ML-r2SCAN+rVV10 with HSE06 band edges gives SnSe$_{2}$(0001) with a Si(111) overlayer a valence band offset of Si with respect to SnSe$_{2}$ of 0.30 eV.
ML-r2SCAN meta-GGA predicts that amorphous Ta-Si-Y-Ti-O (cation ratio Ta:Si:Y:Ti = 48:27:16:9) (remark: a learned potential made the glass) has a predicted E$_{g}$ including tail states of 3.52 eV.